# Approximate values from a learned model for materials that may not exist (not calculations)

We ran ML-hybrid DFT (HSE06) on substitutional K on the Ba site in BaGa4O7 [Pmn21, No. 31] (remark: further charges may be stable) and found that its (0/−) CTL above the VBM is 0.8 eV.

We ran ML-r2SCAN with HSE06 band edges on TiAl3 on InGaAs2(110) (remark: this method failed a lab check) and found that its electron barrier height is -0.2 eV.

When substitutional P on the As site in WAs2O7 [P21/c, No. 14] (at the defect's most favorable μ limit) is calculated with ML-r2SCAN with HSE06 band edges (remark: further charges may be stable), the formation energy ΔE_f with the Fermi level at the center of the bandgap is 0.3 eV.

When Li14Be7B16O38 [P-1, No. 2] is calculated with ML-hybrid DFT (HSE06), the high-frequency dielectric constant is 2.5.

When AgMg (110) on top of ZrO2 (100) (polar orthorhombic hafnia structure) is calculated with ML-r2SCAN+rVV10 (remark: this method failed a lab check), the interfacial work of separation is 1.2 J m⁻².

When a Mg0.7Tb0.3O1.15/GaN gate stack is calculated with ML-r2SCAN with hybrid band edges (remark: a learned potential made the glass; this method failed a lab check; 4f levels left out), the conduction band discontinuity (Mg0.7Tb0.3O1.15 relative to GaN) is 1.0 eV.

We ran ML-HSE06+SOC on AlGaSb (Al fraction 0.9375)/InAsSb (Sb fraction 0.0625) grown on In0.875Al0.125As(001) (remark: this method failed a lab check) and found that its ΔE_c (InAs0.9375Sb0.0625 relative to Al0.9375Ga0.0625Sb) is -1.3 eV.

When Si0.34375Ge0.65625/Si0.25Ge0.75 on Si0.96Ge0.04(110) is calculated with ML-HSE06+SOC (remark: this method failed a lab check), the ΔE_v (Si0.34375Ge0.65625 relative to Si0.25Ge0.75) is -0.1 eV.